Machine-learning estimates, not calculations

| Crystal | Space group | Case | Theory | Result |
|---|---|---|---|---|
| alpha-aluminium oxide | - | Al-site Zn paired with Al-site Sn | surrogate HSE06 hybrid DFT | binding energy ((Sn_Al-Zn_Al)^{2-} formed from Sn_Al^{-} + Zn_Al^{-}, > 0 is attractive) -0.3 eV |
| monoclinic hafnium dioxide | #14 | Be at an interstitial site paired with Hf-site La | surrogate HSE06 hybrid DFT | binding energy ((La_Hf-Be_i)^{3-} formed from La_Hf^{-} + Be_i^{2-}, > 0 is attractive) 0.02 eV |